ML WS₂/VTe₂ | ML-r2SCAN+rVV10 with HSE06 band edges (remark: this method failed a lab check) | electron barrier height 1.06 eV